Approximate values from a learned model for real and hypothetical materials (not calculations)

With ML-r²SCAN, we obtain for Ti2VO2N3 (space group Cmcm) an electronic permittivity by r2SCAN of 10.8.
Calculations on Sr2P7Br (space group P2_1/m, no. 11) with ML-r2SCAN and r2SCAN+rVV10 yield an electronic permittivity of 6.16.
Calculations on C4H7LiO6 (space group P21/c) with ML-r²SCAN yield an electronic permittivity by r2SCAN of 2.41.
Calculations on Lu3SbS3 (space group R3c) with ML-HSE yield an electronic permittivity of 9.4.